Machine-learning estimates, not calculations

With ML-estimated HSE06, we obtain for O on the Se site beside O in place of one Se atom in 2H-WSe2 a complex binding energy with E_F at the conduction band's bottom of 0.16 eV.

With ML-predicted HSE06, we obtain for the Br_Si substitutional defect as a nearest neighbour of B occupying one C site in 4H-SiC (space group P63mc) an association energy for B_C(-1) + Br_Si(0) → B_C–Br_Si(-1) of 1.09 eV.

With ML-HSE06, we obtain for a S atom occupying a P site next to an extra, interstitial K atom in zinc-blende InP (space group F-43m) (remark: shallow levels aren't counted) a position of the +2/0 level above the VBM of 1.33 eV.

Calculations on Ga on Zr's site next to interstitial Cu in monoclinic ZrO2 with ML-estimated HSE06 (remark: shallow levels aren't counted) yield a transition level above valence band (+2/+1) of 0.73 eV.